crystal & symmetry & system & functional & remark & result \\
\hline
F-43m CdSe(110) on 6H SiC(10-10) & - & - & ML-r2SCAN+rVV10 with HSE06 band edges & - & ΔEv (film relative to the substrate) 0.1 eV \\
Al(Se) alloy at 550 K & - & - & ML-r2SCAN & - & Gibbs energy of GB segregation -0.9 eV \\
ScIr2 in contact with gallium nitride (0001) & - & - & ML-r2SCAN & - & interfacial energy 0.7 J/m2 \\
orthorhombic RbCeMnZnBi2Se7 & Cmcm, #63 & - & ML-r2SCAN+rVV10 & - & hole effective mass mh* 6 m₀ \\
α2-Ti3Al (10-10) grown on cubic barium zirconate (110) & - & - & ML-r2SCAN+rVV10 & this method failed a lab check & work of separation (WoS) 2.2 J/m2 \\
Ba4YZn5 & P4/mmm & - & ML-r2SCAN & - & predicted band gap 0.0 eV \\
orthorhombic Na2Sb2Rh2Se7 & Pnma, #62 & - & ML-vdW-DF3-opt2 & - & predicted band gap 0.5 eV \\
tetragonal Ca8ZnHg3P8 & P42/m, #84 & - & ML-r2SCAN & - & hole effective mass mh* 0.6 m₀ \\
Cu2Zr7O16 & Fddd & Cu vacancy, in the growth that favours it most & ML-r2SCAN with HSE06 band edges & further charges may be stable & formation energy ΔEf with the Fermi level at the center of the bandgap 1.2 eV \\
SrLaAlB6 & Pmma & (010) surface & ML-r2SCAN & - & surface energy 1.5 J/m2 \\
a-Al2O3-Sc2O3-Lu2O3 (25 mol% Sc2O3 and 11 mol% Lu2O3, balance Al2O3) & - & - & ML-r2SCAN+rVV10 & a learned potential made the glass & mass per unit volume 4.1 g/cm³ \\
interface between Sr3V and amorphous hafnium oxide & - & - & ML-r2SCAN & a learned potential made the glass; this method failed a lab check & metal gate effective work function 3.2 eV \\